These calculated values have been blurred a little, so none is exact.

The ΦBn obtained with approximate r2SCAN+rVV10 with HSE06 band edges for an AuZn(110) contact on AgInSe₂(101) (remark: this method failed a lab check: a barrier's change between two metals on one substrate) is about -0.49 eV.
Evaluating the hole barrier from the first layer into the second layer for Zn0.1875Mg0.8125S0.1875Se0.8125/ZnS0.3125Se0.125Te0.5625 on InP(001) with approximate HSE06 with spin–orbit coupling gives -1.4 eV.
Our approximate HSE06 with spin–orbit coupling estimate of the electron barrier from the first layer into the second layer for a Ge/ZnSe₀.₈₁₂₅Te₀.₁₈₇₅ heterostructure on a (110) Ge substrate (remark: this method failed a lab check: barrier for electrons) is 0.18 eV.
Property: pairing energy (neutral defects, isolated defects minus complex); system: a complex of fluorine substituting for oxygen and indium substituting for gallium in β-Ga₂O₃ (No. 12); approximate DFT-HSE06 value: -0.4 eV.
Going by approximate DFT-r2SCAN, the grain boundary segregation free energy for the Mo impurity in Pd at T = 500 K should be about -0.30 eV.
The approximate DFT-HSE06 data give the energy of partitioning from GaAs into AlAs for boron sitting on aluminum or gallium sites where the AlAs layer meets the underlying GaAs(001) (2D concentration of 1.56×10¹⁴ atoms per cm²) as about 0.11 eV.
What does approximate r2SCAN (VASP, relaxed, k points: 4) give for the electron barrier height shift of the B dopant occupying Si site 3 in plane 1 of an amorphous Ti₀.₅₀Si₀.₅₀ contact to Si (4 Ti and 2 Si nearest neighbors, sample 14)? 0.5 eV.
